P-6m2 WC(10-10) on P63/mmc MoSe2(0001) | ML-r2SCAN+rVV10 with HSE06 band edges (remark: this method failed a lab check) | E<sub>c</sub> − E<sub>F</sub> at the interface 1.12 eV
CsCl-type ThTe(111) on cubic BAs(110) | ML-r2SCAN+rVV10 with HSE06 band edges (remark: this method failed a lab check) | E<sub>c</sub> − E<sub>F</sub> at the interface 1.39 eV
tetragonal W<sub>5</sub>Si<sub>3</sub>(100) on rock-salt KH(100) | ML-r2SCAN+rVV10 with HSE06 band edges (remark: this method failed a lab check) | E<sub>c</sub> − E<sub>F</sub> at the interface 1.46 eV
fcc Al(100) on trigonal SiO<sub>2</sub>(10-10), coincidence cell 3 | ML-r2SCAN+rVV10 with HSE06 band edges (remark: this method failed a lab check) | E<sub>c</sub> − E<sub>F</sub> at the interface 2.94 eV
hexagonal C(0001) on rhombohedral Te<sub>4</sub>O<sub>9</sub>(0001) | ML-r2SCAN+rVV10 with HSE06 band edges (remark: this method failed a lab check) | E<sub>c</sub> − E<sub>F</sub> at the interface 0.61 eV
D03 Fe<sub>3</sub>Al(110) on cubic CdS(110) | ML-r2SCAN+rVV10 with HSE06 band edges (remark: this method failed a lab check) | E<sub>c</sub> − E<sub>F</sub> at the interface -0.20 eV
Fm-3m TaN(100) on Pnma Ca2Sn(001) | ML-r2SCAN+rVV10 with HSE06 band edges (remark: this method failed a lab check) | E<sub>c</sub> − E<sub>F</sub> at the interface 0.54 eV
hexagonal V<sub>2</sub>AlC(0001) on cubic SnF<sub>3</sub>(100) | ML-r2SCAN+rVV10 with HSE06 band edges (remark: this method failed a lab check) | E<sub>c</sub> − E<sub>F</sub> at the interface 1.04 eV